Estimated by a model fitted to DFT

According to ML-DFT-HSE06, the titanium–yttrium complex (TiGa–YGa) in wurtzite gallium(III) nitride has a binding energy (positive if they attract) (between neutral defects) of 0.14 eV.

At the estimated DFT-HSE06 level, the iodine–phosphorus complex (IC–PC) in cubic diamond (carbon) (remark: shallow levels aren't counted) shows a transition level above valence band (+1/0) of 2.78 eV.

According to ML-estimated DFT-HSE06, the indium–oxygen complex (InAl–OAs) in zinc-blende aluminum arsenide (remark: shallow levels aren't counted) has a transition level above valence band (+1/0) of 1.24 eV.

According to ML-estimated DFT-HSE06, the sulfur–manganese complex (S_C–Mn_i) in 4H-silicon carbide has a binding energy (positive if they attract) (S_C(0) + Mn_i(0) → S_C–Mn_i(0)) of 0.86 eV.

According to ML-DFT-HSE06, the copper–nitrogen complex (Cu_i–N_i) in monoclinic hafnium dioxide in P2_1/c, no. 14 (remark: shallow levels aren't counted) has a transition level above valence band (+2/+1) of 2.17 eV.

At the surrogate DFT-HSE06 level, the vacancy–manganese complex (V_Sb–Mn_i) in zinc-blende gallium antimonide in F-43m, no. 216 shows a binding energy (positive if they attract) (v_Sb(+1) + Mn_i(0) → v_Sb–Mn_i(+1)) of 1.54 eV.

According to estimated DFT-HSE06, the scandium–vacancy complex (ScIn–VO) in IGZO (InGaZnO4) in P2/m, no. 10 (chemically ordered alloy) has a binding energy (positive if they attract) (Sc_In(0) + v_O(+2) → Sc_In–v_O(+2)) of 0.01 eV.

At the surrogate DFT-HSE06 level, the strontium–vacancy pair moving on the zirconium sublattice in tetragonal zirconium oxide in P4_2/nmc, no. 137 (charge state -6) shows a migration barrier of 3.1 eV.